| crystal | symmetry | system | method | remark | result |
|---|---|---|---|---|---|
| TiZr₅N₅ | #12 | (010) face | ML-r²SCAN | - | work function 2.69 eV |
| CaSe(100) [Fm3̄m]/BeTe(110) [F4̄3m] stack | - | - | ML-r2SCAN+rVV10 with HSE06 band edges | - | valence-band offset (film minus the substrate) -0.40 eV |
| (SiO₂)₀.₈₄₄(Al₂O₃)₀.₁₀₄(Ta₂O₅)₀.₀₅₂ glass | - | - | ML-r²SCAN | a learned potential made the glass | predicted band gap including tail states 4.07 eV |
| PtO2 | P-3m1 | Fe on Pt's site | an ML model of the study of a defect (r2SCAN+rVV10, against HSE06's band edges) | further charges may be stable | defect formation enthalpy at mid-gap EF under the growth conditions most favourable to the defect 1.02 eV |
| BaCaZrGeO₆ | #216 | - | ML-r²SCAN | - | compression modulus 182 GPa |
| NiF₂(100) [P4₂/mnm] grown on CdO(100) [Fm3̄m], lattice match 2 | - | - | ML-r2SCAN+rVV10 | this method failed a lab check | work of separation per unit area 0.69 J m⁻² |
| amorphous SiO2/HfO2 with an oxide layer of 50% Ca and 50% Pr | - | - | ML-r²SCAN | a learned potential made the glass; this method failed a lab check; the HfO2 is largely crystalline | Vth change -0.777 V |
| LaInO₃ | #167 | (101̄1) face, from the bulk band edges | ML-HSE | - | E_vac − E_VBM 5.72 eV |
| LaRh2Be2 | P4/nmm | (112) surface | an ML model of the study of adsorption in HSE06+D4 (starting from r2SCAN's structures) | - | E_ads(H) from HSE06+D4 -0.97 eV |
| Li₃Sb(111) [Fm3̄m] covered by V₂AlC(0001) [P6₃/mmc] | - | - | ML-r2SCAN+rVV10 with HSE06 band edges | this method failed a lab check | n-type Schottky barrier height 0.03 eV |
| CsAgMoS₄ | #5 | - | ML-HSE | - | predicted energy band gap 2.01 eV |
| film of MoNi₃ on 6H-SiC(0001̄) | - | - | ML-r2SCAN with HSE06 band edges | this method failed a lab check | n-type Schottky barrier height 1.19 eV |
| PaMnCd₂Si₂Te₆ | #2 | - | ML-r2SCAN+rVV10 | - | enthalpy of formation -0.42 eV/atom |
| Cd₂RuCl₆ | #12 | (001) face | ML-r²SCAN | - | E_vac − E_VBM 5.70 eV |
| GaAl₃N₄ | #215 | C on the N site | ML-HSE | further charges may be stable | (+/0) defect level above the top of the valence band 0.73 eV |
| Cr₂TiO₈ | #198 | - | ML-r2SCAN+rVV10 | - | enthalpy of formation -2.17 eV/atom |